Estimates for ideal, clean interfaces

crystal; theory; remark; work of separation [J/m^2]
tetragonal TiAl3(112) deposited on rhombohedral CuRhO2(10-11); ML-estimated r2SCAN+rVV10; this method failed a lab check: work of separation; 3.46
P63/mmc Ru(10-11) on Ia-3 AgSbF6(110); ML-estimated r2SCAN+rVV10; this method failed a lab check: work of separation; 1.19
hexagonal Nd(0001) deposited on orthorhombic Sr2Ge(001); ML-estimated r2SCAN+rVV10; this method failed a lab check: work of separation; 1.11
rhombohedral Ca2AsI(10-14) deposited on cubic K3AuO(110); ML-estimated r2SCAN+rVV10; -; 0.51
I4/mcm CoSn2(100) on Cmcm ScGe2(010); ML-estimated r2SCAN+rVV10; -; 1.74
cubic TbZn(110) deposited on cubic Nb3Te(100); ML-estimated r2SCAN+rVV10; -; 2.96
P4/mmm TiAl(101) on Fm-3m Ca(100); ML-estimated r2SCAN+rVV10; -; 1.76
cubic Yb(110) deposited on tetragonal Ba2SnO4(001); ML-estimated r2SCAN+rVV10; this method failed a lab check: work of separation; 0.72
cubic Ir2P(110) deposited on cubic NdSe(100); ML-estimated r2SCAN+rVV10; -; 2.37
Pm-3m TmIn3(110) on Pm-3m K3AuO(110); ML-estimated r2SCAN+rVV10; this method failed a lab check: work of separation; 0.92
tetragonal NbAs(103) deposited on cubic Li(110); ML-estimated r2SCAN+rVV10; -; 2.05
trigonal PtSe2(0001) deposited on hexagonal ZnS(10-10); ML-estimated r2SCAN+rVV10; this method failed a lab check: work of separation; 0.39
P21/m TiS3(001) on P312 SrGeTeO6(0001); ML-estimated r2SCAN+rVV10; -; 0.36
P4/mmm FePt(101) on Fd-3m Bi2Ru2O7(111); ML-estimated r2SCAN+rVV10; -; 1.87
trigonal Ta2C(01-11) deposited on cubic YPt2(110); ML-estimated r2SCAN+rVV10; -; 3.56
tetragonal Ta5Si3(110) deposited on trigonal BeF2(10-10); ML-estimated r2SCAN+rVV10; this method failed a lab check: work of separation; 1.28